{"formula": "Sr9CrCo2Sb2O20", "sg": "Pnma", "xc": "ML-r2SCAN", "optical dielectric constant": 4.61}
{"formula": "Ag4HfTe4", "sg": "I-42m", "xc": "ML-HSE06", "optical dielectric constant": 7.32}
{"formula": "monoclinic barium calcium tungstate", "sg": "No. 12", "xc": "ML-r2SCAN", "optical dielectric constant": 4.20}
{"formula": "KRbB4C4N10", "sg": "P1", "xc": "ML-HSE06", "optical dielectric constant": 2.90}